Machine-learning estimates, not calculations

ML-r2SCAN+rVV10 run on C2/m CuAl(001) on Pm-3m VTc(111) finished: work of separation = 4.46 J/m²